a-SiO₂/a-HfO₂ (oxide layer: 50% Al + 50% Y) / ML-r2SCAN meta-GGA (remark: a learned potential made the glass; this method failed a lab check; the HfO2 is largely crystalline) / threshold shift -0.171 V
ordered Cs₁.₅Rb₀.₅Cd₆Se₇ in P4₂, tetragonal, (110) facet / ML-r²SCAN+rVV10 / ionization potential 4.83 eV
Mn₂Pd₃Sb in P3̄m1, trigonal, (0001) facet / ML-r2SCAN meta-GGA / surface energy 1.08 J/m²
MgCdTe2 in C2/c / ML-r²SCAN+rVV10 / mean electron mass 0.272 electron masses
BeGa2GeN4 in C2221 / ML-r²SCAN+rVV10 / bulk modulus 204 GPa
Sc₃LiO in Imma, orthorhombic, (112) facet / ML-r2SCAN meta-GGA / surface energy 1.20 J/m²
amorphous Si₀.₇₆Ta₀.₁₈Al₀.₀₆O₂.₀₆ / ML-r2SCAN meta-GGA (remark: a learned potential made the glass) / estimated gap with tail states 4.01 eV
Fm-3m NbN(100) on P4/nmm LaOCl(001) / ML-r²SCAN+rVV10 (remark: this method failed a lab check) / work of separation 0.51 J/m²
amorphous Si₀.₀₈Sb₀.₀₇Se₀.₈₅ / ML-r²SCAN+rVV10 (remark: a learned potential made the glass) / Young's modulus 12.7 GPa
AlAg₂Te₂ in R3̄m, rhombohedral / ML-r²SCAN+rVV10 / estimated band gap 0.00 eV
FeGe on Si (111) / ML-r²SCAN with HSE06 band edges (remark: this method failed a lab check) / electron barrier 0.44 eV
CsCuSiS₃ in I4̄2d, tetragonal, (110) facet / an ML model of the study of adsorption in HSE06+D4 (starting from r²SCAN's structures) / adsorption energy of NH3 by HSE06+D4 -0.91 eV
Cs5NaI6 in C2/m / ML-r²SCAN+rVV10 / hole mass 3.6 m_e
Pd₂OF₃ in Pm, monoclinic / ML-r2SCAN meta-GGA / bulk modulus 93 GPa
La₄As₃S in Cmmm, orthorhombic / ML-r2SCAN meta-GGA / plasma frequency 3.33 eV
In₀.₁₈₇₅Ga₀.₈₁₂₅As₀.₃₇₅P₀.₆₂₅/GaAsP (P content 18.75%), (110) orientation, at the in-plane lattice constant of GaAs / ML-HSE06 with spin–orbit coupling (remark: this method failed a lab check) / electron barrier from the first layer into the second -0.06 eV